{"formula": "tetragonal LuThAl₂Sb₄", "sg": "P4/nmm", "xc": "ML-r2SCAN+rVV10", "remark": "without LO-TO splitting", "top optical phonon [cm-1]": 284}
{"formula": "hexagonal Ho₅Al₅In₃", "sg": "P-62m", "case": "(11-20) slab", "xc": "ML-DFT (r2SCAN)", "surface energy [J/m2]": 1.21}
{"formula": "Fm-3m YB12(110) on Fm-3m CaF2(111)", "xc": "ML-r2SCAN+rVV10 with HSE06 band edges", "remark": "this method failed a lab check", "electron barrier [eV]": 2.97}
{"formula": "bilayer VBr2", "xc": "ML-r2SCAN+rVV10", "remark": "this method failed a lab check", "work of separation [J/m²]": 0.205}
{"formula": "ZrBi on 4H-SiC(000-1)", "xc": "ML-DFT (r2SCAN)", "interface energy [J/m²]": 1.56}
{"formula": "orthorhombic W₂OsIr", "sg": "Pmm2", "xc": "ML-r2SCAN, quasi-harmonic to first order", "mean linear thermal expansion at 300 K by r2SCAN [10⁻⁶/K]": 5.7}
{"formula": "tetragonal thulium", "sg": "I4/mmm", "case": "isolated Ag solute atom", "xc": "ML-DFT (r2SCAN)", "heat of solution from its element [eV]": -0.18}
{"formula": "orthorhombic distrontium germanide", "sg": "Pnma", "xc": "ML-DFT (r2SCAN)", "static permittivity": 24.8}
{"formula": "monoclinic Zr₁₂Cu₉Sn₄Pt₂", "sg": "C2/m", "case": "(31-2) slab", "xc": "ML-DFT (r2SCAN)", "adsorption energy of CO by r2SCAN [eV]": -2.79}
{"formula": "orthorhombic hafnium oxide", "sg": "Pnma", "case": "vanadium incorporated on the Hf sublattice, in the growth regime where the defect forms most readily", "xc": "ML-r2SCAN with HSE06 band edges", "remark": "further charges may be stable", "formation energy with Fermi level in mid gap [eV]": 1.71}
{"formula": "amorphous Sn43Pb30Al27 oxide", "xc": "ML-r2SCAN+rVV10", "remark": "a learned potential made the glass", "formation energy [eV/atom]": -2.08}
{"formula": "tetragonal CaZr(SbO₄)₂", "sg": "I-4m2", "case": "(332) slab, from the bulk band edges", "xc": "ML-DFT (r2SCAN)", "ionization energy [eV]": 7.23}